Rough figures, taken from calculations and perturbed at random

[approximate HSE06 hybrid DFT] 4H-SiC, C-site O: (+/0) level relative to the valence band maximum = 1.91 eV
[approximate HSE06 hybrid DFT] AlN, Al-site Ca next to Al-site Li: binding energy of the complex for Ca(Al) (q = -1) + Li(Al) (q = -1) -> (Ca(Al)–Li(Al)) (q = -2) (energy released on pairing) = 0.05 eV
[approximate HSE06 hybrid DFT] GaN, Ga-site Zn next to a Ga monovacancy (remark: Zn_Ga–v_Ga(0) can rearrange into a lower defect; the host may rearrange around Zn_Ga–v_Ga(0); Zn_Ga–v_Ga can rearrange into a lower defect): binding energy of the complex for neutral defects (energy released on pairing) = 1.57 eV
[approximate HSE06 hybrid DFT] theta-Al2O3 (space group C2/m, No. 12), Al-site Si next to an O monovacancy: (+/0) level relative to the valence band maximum = 5.65 eV
[approximate HSE06 hybrid DFT] polar orthorhombic HfO2 (space group Pca21, No. 29), Hf-site La next to Hf-site Ta: binding energy of the complex for neutral defects (energy released on pairing) = 4.52 eV
[approximate HSE06 hybrid DFT] beta-Ga2O3, O-site N next to Ga-site Zr: binding energy of the complex for N(O) (q = 0) + Zr(Ga) (q = +1) -> (N(O)–Zr(Ga)) (q = +1) (energy released on pairing) = -0.58 eV